Task: estimate the ML-r2SCAN meta-GGA result for cubic ZrRhNiCu in No. 216.
Answer: visible light transmittance of a 10 nm film 23.8 %

Task: estimate the ML-r2SCAN meta-GGA result for SrCa2MgNi4Pt2 in Amm2.
Answer: reflectance at a wavelength of 633 nm 54.7 %

Q: What does ML-r2SCAN+rVV10 give for orthorhombic La3Ir2Sb3 in No. 63?
A: The unscreened Drude ħω_p is 2.37 eV.

Task: estimate the ML-r2SCAN meta-GGA result for orthorhombic Y4Ta6ZnAsP3 in No. 47.
Answer: reflectance at a wavelength of 550 nm 47.9 %